Neural-network predictions for known or invented materials.

Q: What does ML-DFT (r2SCAN) give for hexagonal AcIr3Mg2 (10-11) (P6/mmm)?
A: The work function is 3.50 eV.

Q: What does ML-r²SCAN+rVV10 with HSE06 band edges give for interstitial H (H(i)) in rhombohedral ordered CdSe0.2S0.8 (R3m) (growth conditions most conducive to defect formation) (remark: further charges may be stable)?
A: The formation energy with Fermi level in mid gap is 1.34 eV.

Task: estimate the ML-r²SCAN+U result for tetragonal NpTaO6 (P4) (remark: without LO-TO splitting).
Answer: highest zone-center phonon frequency 932 cm-1

Q: What does ML-r²SCAN+rVV10 with HSE06 band edges give for Sr(111) on an YF3(111) (β-YF3 structure) substrate?
A: The electron barrier is 2.30 eV.